These calculated values have been blurred a little, so none is exact

formula; space group; case; functional; remark; result
monoclinic ZrO2; -; calcium substituting for zirconium next to scandium at a zirconium site; approximate HSE06; -; pair binding energy (Ca_Zr(-2) + Sc_Zr(-1) → Ca_Zr–Sc_Zr(-3)) -0.15 eV
wurtzite AlN; -; complex of C at a N site and a C_N substitution; approximate HSE06; -; binding energy with the Fermi level at mid-gap -0.45 eV
4H-silicon carbide; -; vanadium-on-Si substitution neighboring a native C interstitial; approximate HSE06; -; association energy (energy released on pairing) for vanadium(Si)⁰ + Cᵢ⁰ → (vanadium(Si)–Cᵢ)⁰ 2.38 eV
β-Ga2O3; C2/m; Li replacing a Ga atom beside In at a Ga site; approximate HSE06; -; complex binding energy for total charge -1 0.55 eV
ferroelectric orthorhombic HfO2; -; complex of aluminum in place of one hafnium atom and a lanthanum atom occupying a hafnium site; approximate HSE06; -; reaction energy gain for Al_Hf(-1) + La_Hf(-1) → Al_Hf–La_Hf(-2) -0.03 eV
α-quartz SiO2; -; B_Si substitution next to substitutional C on the Si sublattice; approximate HSE06; the host may rearrange around B_Si–C_Si(+1); complex binding energy for total charge +1 1.05 eV
C; Fd-3m; Si occupying one C site directly beside interstitial C; approximate HSE06; -; binding energy of the pair in charge state 0 1.16 eV
alpha-GaN; -; nearest-neighbour configuration of the Cd_Ga substitutional defect and one Si atom in place of a host Ga atom; approximate HSE06; -; association energy for Cd_Ga(-1) + Si_Ga(+1) → Cd_Ga–Si_Ga(0) 0.76 eV
cubic Sc2O3; Ia-3; nearest-neighbour pair of Zr substituting for Sc and Al on the Sc sublattice; approximate HSE06; -; complex binding energy, Al_Sc(0) + Zr_Sc(-1) → Al_Sc–Zr_Sc(-1) 0.03 eV
diamond cubic Si; Fd-3m; In on the Si site paired with substitutional Zn on the Si sublattice; approximate HSE06; -; complex binding energy with E_F at the valence band's top 1.33 eV
zinc-blende GaAs; F-43m; complex of O occupying one As site and an interstitial H atom at nearest-neighbour separation; approximate HSE06; the host may rearrange around O_As(-1); binding energy (positive if they attract) (Fermi level at the conduction band's bottom) 0.96 eV
diamond-cubic Ge; Fd-3m; In on Ge's site next to interstitial O; approximate HSE06; -; pair binding energy (In_Ge(-1) + O_i(0) → In_Ge–O_i(-1)) 0.02 eV
β-Si3N4; -; 1NN complex of C occupying one N site with substitutional B on the Si site; approximate HSE06; -; binding energy (positive if they attract) (B_Si(0) + C_N(+1) → B_Si–C_N(+1)) 1.17 eV